compound, symmetry, system, functional, remark, result
TaBaF₇, "Pa3̄, No. 205", "Ti-on-Ta substitution, at the defect's most favorable μ limit", ML-r2SCAN with HSE06 band edges, further charges may be stable, energy of defect formation with the Fermi level at the gap centre 0.09 eV
Co₃MnMg₂, "R3̄m, No. 166", -, ML-r2SCAN, -, ΔHf 0.03 eV per atom
RhHf₆Ge₂, "P6̄2m, No. 189", -, ML-r2SCAN, -, free-carrier plasma frequency 3.69 eV
Os₃Ir on SiO₂, -, -, ML-r2SCAN, a learned potential made the glass; this method failed a lab check, EWF 4.64 eV